Estimates, from a fitted model

For each compound: ML-estimated band gap energy [eV]; ML-estimated thermal conductivity [W m⁻¹ K⁻¹]; ML-estimated incompressibility [GPa]; ML-estimated fusion temperature [K]
KAsS2: 2.23 1.51 15.2 690
Rb2In0.1Sn0.9I5.93 (Fm-3m, cubic): 1.24 0.409 11.0 688
RbDyAs2S6: 2.19 0.76 22.9 942
LaBiTeSeO: 0.25 1.08 53 1399
CuIn3SiSe7: 1.52 1.08 40.7 1184
Bi2MgO4: 2.84 2.16 59 1283
K3Nb2Ag3Se8: 1.91 0.69 18.4 996
Sr0.5Ta0.99Nb0.01O3: 3.65 2.51 145 2170